1. Mg3Ta2O8 in Cmce: ML-HSE06 hybrid DFT electronic part of the relative permittivity (ε_el) 3.1
2. Cu2HgPSe4 in Pmn21: ML-HSE06, on the structure from r2SCANh ε_∞ (HSE06) 9
3. BaAl₂SnS₆ in P1: ML-r2SCAN meta-GGA electronic part of the relative permittivity (ε_el) 4.9
4. X2-type Dy₂SiO₅: ML-r2SCAN meta-GGA ε_∞ (r2SCAN) 3.3
5. HgBaTe₂ in P4̄m2: ML-HSE06 hybrid DFT electronic part of the relative permittivity (ε_el) 8
6. Bi₇RhSi₈O₂₈ in P1: ML-HSE06 hybrid DFT electronic part of the relative permittivity (ε_el) 3.7
7. SrScAlS₂O₂ in Pccm: ML-r2SCAN meta-GGA ε_∞ (r2SCAN) 4.4
8. YScO2 in P-62m: ML-HSE06 hybrid DFT electronic part of the relative permittivity (ε_el) 8
9. Ba₂Ca₂Ac₂Ti₆O₁₉ in P1: ML-r2SCAN meta-GGA electronic part of the relative permittivity (ε_el) 5.4
10. Y₁₅Lu₂Cu₂S₂₄O₄ in C2: ML-HSE06 hybrid DFT electronic part of the relative permittivity (ε_el) 6.6
11. Na₃Cr(OH)₆ in R3̄c: ML-HSE06 hybrid DFT electronic part of the relative permittivity (ε_el) 2.5
12. MgMn₇Si₄O₁₉ in Cm: ML-HSE06 hybrid DFT electronic part of the relative permittivity (ε_el) 3.8
13. Ca₂MgO₃ in Immm: ML-r2SCAN meta-GGA electronic part of the relative permittivity (ε_el) 3.4
14. SSe in I4/m: ML-HSE06, on the structure from r2SCAN+rVV10 ε_∞ (HSE06) 5.4
15. CaMnBeP₂ in P2₁/c: ML-HSE06 hybrid DFT electronic part of the relative permittivity (ε_el) 9
16. Na3Ba2PaSe6 in R32: ML-HSEsol electronic part of the relative permittivity (ε_el) 4.9